{"formula": "PbBr2 (001) [Pnma]/InP (110) [F-43m] stack", "xc": "ML-r²SCAN+rVV10", "shortest distance across [Å]": 2.7}
{"formula": "LaMg (110) [Pm-3m]/ZrS3 (001) [P21/m] stack", "xc": "ML-r²SCAN+rVV10", "shortest distance across [Å]": 2.5}